Machine-learning estimates, not calculations

β-silicon nitride, Si-site Al next to Si-site Sn (Al_Si–Sn_Si) by estimated hybrid DFT (HSE06) -> pairing energy for neutral pair from neutral constituents (positive if bound) 0 eV
GaN (gallium nitride), N-site Si next to Ga-site Y (Si_N–Y_Ga) by ML-predicted hybrid DFT (HSE06) -> pairing energy for Si_N^+3 + Y_Ga^0 + h⁺ ⇌ (Si_N–Y_Ga)^+4 (positive if bound) 1.11 eV
InGaZnO4 (P2/m), As on Zn's site next to interstitial Mn, an ordered alloy by ML-hybrid DFT (HSE06) -> pairing energy for As_Zn^+3 + Mn_i^+2 ⇌ (As_Zn–Mn_i)^+5 (positive if bound) -1.61 eV
4H-SiC (P63mc), Cl on C's site next to O on Si's site by ML-estimated hybrid DFT (HSE06) -> pairing energy for Fermi level at the conduction band minimum (positive if bound) 3.95 eV
beta-gallium oxide (C2/m), N interstitial next to the Na interstitial (N_i–Na_i) by estimated hybrid DFT (HSE06) -> pairing energy for neutral pair from neutral constituents (positive if bound) 2.2 eV
MgO (magnesium oxide), O-site Cl next to O-site Cl (Cl_O–Cl_O) by ML-hybrid DFT (HSE06) -> pairing energy for Cl_O^+1 + Cl_O^+1 ⇌ (Cl_O–Cl_O)^+2 (positive if bound) -0.25 eV
ferroelectric orthorhombic hafnium oxide, O-site N next to the Li interstitial (N_O–Li_i) by ML-hybrid DFT (HSE06) -> pairing energy for N_O^+3 + Li_i^+1 ⇌ (N_O–Li_i)^+4 (positive if bound) -0.3 eV
InP (indium phosphide), In-site Al next to In-site W (Al_In–W_In) by estimated hybrid DFT (HSE06) -> pairing energy for Al_In^0 + W_In^+1 ⇌ (Al_In–W_In)^+1 (positive if bound) -0.02 eV
cuprite (cuprous oxide), Cu-site La next to Cu-site Na (La_Cu–Na_Cu) by ML-estimated hybrid DFT (HSE06) -> pairing energy for La_Cu^0 + Na_Cu^0 ⇌ (La_Cu–Na_Cu)^0 (positive if bound) 0.18 eV
ordered Hf0.5Zr0.5O2 (Pc), Hf-site In next to the K interstitial (In_Hf–K_i), ordered mixed crystal by ML-estimated hybrid DFT (HSE06) -> pairing energy for neutral pair from neutral constituents (positive if bound) 5.16 eV
Ge (germanium), substitutional Sn next to the N interstitial (Sn_Ge–N_i) by surrogate hybrid DFT (HSE06) -> pairing energy for neutral pair from neutral constituents (positive if bound) 0.2 eV
zinc-blende GaAs (F-43m), Ca on Ga's site next to interstitial F by ML-predicted hybrid DFT (HSE06) -> pairing energy for Fermi level at the valence band maximum (positive if bound) 0.72 eV
zinc-blende Si0.5Ge0.5 (F-43m), Si-site Sb next to the H interstitial (Sb_Si–H_i), ordered mixed crystal by ML-hybrid DFT (HSE06) -> pairing energy for neutral pair from neutral constituents (positive if bound) 1.46 eV
h-boron nitride, N-site Cl next to B-site Ti (Cl_N–Ti_B) by estimated hybrid DFT (HSE06) -> pairing energy for neutral pair from neutral constituents (positive if bound) 2.02 eV
AlN (aluminum nitride), Al-site Fe next to N-site S (Fe_Al–S_N) by estimated hybrid DFT (HSE06) -> pairing energy for Fe_Al^0 + S_N^+1 ⇌ (Fe_Al–S_N)^+1 (positive if bound) 0.25 eV
monoclinic zirconia, Zr-site Hf next to the Ni interstitial (Hf_Zr–Ni_i) by surrogate hybrid DFT (HSE06) -> pairing energy for Fermi level in the middle of the gap (positive if bound) 0 eV